If I recall correctly, InTlSe4 (P4/nbm) has an ML-estimated band gap of 1.4 eV.